Estimates for ideal, clean interfaces

crystal, theory, remark, result
Pm-3m LuMg(110)/I-42d CuGaS2(110) interface, estimated r2SCAN+rVV10, this method failed a lab check: work of separation, work of separation (WoS) 2.43 J m⁻²
Ta-terminated tungsten carbide-type TaN(10−12) covered by CoAl(110), estimated r2SCAN+rVV10, "this method has passed no lab check, and failed one on pairs that react", interfacial cleavage energy 3.72 J m⁻²
Pa-3 CuS2(100)/P4/mmm SrNb4O6(001) interface, estimated r2SCAN+rVV10, -, work of separation (WoS) 1.63 J m⁻²
P2_1/c NdS2(100)/Pbam Bi2Al4O9(001) interface, estimated r2SCAN+rVV10, -, work of separation (WoS) 0.61 J m⁻²
Fm-3m VH2(111)/P6_3/mmc Co(10-10) interface, estimated r2SCAN+rVV10, -, work of separation (WoS) 3.63 J m⁻²
P2_13 PdGa(100)/R-3c AlF3(01-12) interface, estimated r2SCAN+rVV10, this method failed a lab check: work of separation, work of separation (WoS) 0.39 J m⁻²
Cmcm YSi(010)/Fd-3m Ge(110) interface, estimated r2SCAN+rVV10, this method failed a lab check: work of separation, work of separation (WoS) 2 J m⁻²
P-3m1 ThCu2P2(10-11) on P21/c Bi2O3(10-1), estimated r2SCAN+rVV10, -, work of separation (WoS) 0.83 J m⁻²
P-3m1 HfTe2(0001)/Fm-3m Ca(111) interface, estimated r2SCAN+rVV10, -, work of separation (WoS) 1.68 J m⁻²
P6_3/mmc Ru(0001)/Im-3m K(110) interface, estimated r2SCAN+rVV10, -, work of separation (WoS) 1.21 J m⁻²
P6/mmm YbSi2(11-20)/C2/m Hf2Te(100) interface, estimated r2SCAN+rVV10, -, work of separation (WoS) 1.56 J m⁻²
R-3m Y2C(0001)/I4_1/amd NbBO4(100) interface, estimated r2SCAN+rVV10, this method failed a lab check: work of separation, work of separation (WoS) 3.12 J m⁻²
P6_3/mmc Cd(10-10)/Cmcm TaB(111) interface, estimated r2SCAN+rVV10, -, work of separation (WoS) 2.32 J m⁻²
F-43m CdTe(100)/Pm-3m BaSnO3(100) interface, estimated r2SCAN+rVV10, -, work of separation (WoS) 0.88 J m⁻²
Pmmn TaNi3(010)/Fd-3m LiGa(110) interface, estimated r2SCAN+rVV10, -, work of separation (WoS) 3.25 J m⁻²
Cmcm ZrGe2(001)/Fm-3m PtSn2(110) interface, estimated r2SCAN+rVV10, -, work of separation (WoS) 1.47 J m⁻²
P2_1/m MoTe2(001)/P6_3/mmc Hf(10-10) interface, estimated r2SCAN+rVV10, -, work of separation (WoS) 1.71 J m⁻²
I4_1md NbP(101)/P6_3/mmc Lu(10-10) interface, estimated r2SCAN+rVV10, -, work of separation (WoS) 4 J m⁻²
Fm-3m Co2FeAl(111)/P-3m1 La2O2S(0001) interface, estimated r2SCAN+rVV10, this method failed a lab check: work of separation, work of separation (WoS) 2.33 J m⁻²
Pa-3 PdAs2(110)/I-4 Ni3P(110) interface, estimated r2SCAN+rVV10, -, work of separation (WoS) 2.01 J m⁻²
Fm-3m ThN(100) on Pm-3m LaZn(110), estimated r2SCAN+rVV10, -, work of separation (WoS) 1.68 J m⁻²
Im-3m Nb(111) on Fm-3m CaO(100), estimated r2SCAN+rVV10, this method failed a lab check: work of separation, work of separation (WoS) 1.34 J m⁻²
Pm-3m LaSn3(100)/I4_1/a CaMoO4(001) interface, estimated r2SCAN+rVV10, this method failed a lab check: work of separation, work of separation (WoS) 0.94 J m⁻²
C2 Ni5Ge3(110)/C2/m Sr2Ru3O10(100) interface, estimated r2SCAN+rVV10, -, work of separation (WoS) 2.04 J m⁻²